- Co6NiP4 (P-6m2): ML-r2SCAN meta-GGA universal anisotropy index A^U 0.10
- LaMnMo5Pd6N4 (I-42m): ML-r2SCAN meta-GGA universal anisotropy index A^U 0.22
- Ir4Rh3HfO12 (R-3m): ML-r2SCAN meta-GGA universal anisotropy index A^U 0.7
- NaZnAgF4 (C2/c): ML-r2SCAN meta-GGA universal anisotropy index A^U 1.4
- La2Ag3Zn (Pmm2): ML-r2SCAN meta-GGA universal anisotropy index A^U 0.6
- Pt3PdSi4 (Pm): ML-r2SCAN meta-GGA universal anisotropy index A^U 0.5
- LiFeCr4Se4S4 (F-43m): ML-r2SCAN meta-GGA universal anisotropy index A^U 0.14
- Ca2MgPt5 (Pmn21): ML-r2SCAN meta-GGA universal anisotropy index A^U 0.4
- YAu6Sn (P4/mmm): ML-r2SCAN meta-GGA universal anisotropy index A^U 1.6
- Y6SrAs2Te3 (C2/m): ML-r2SCAN+rVV10 universal anisotropy index A^U 1.0
- C11H14P2O2 (C2/c): ML-r2SCAN+rVV10 universal anisotropy index A^U 2.4
- YGa2Al (Pnma): ML-r2SCAN meta-GGA universal anisotropy index A^U 0.18
- Y3Rh2PtIn3 (P-62m): ML-r2SCAN meta-GGA universal anisotropy index A^U 0.8
- MgTl2Se2S2 (R-3m): ML-r2SCAN+rVV10 universal anisotropy index A^U 1.8
- Pd2SnSb (Pmma): ML-r2SCAN meta-GGA universal anisotropy index A^U 1.1
- Sc5Ag (Cm): ML-r2SCAN meta-GGA universal anisotropy index A^U 0.22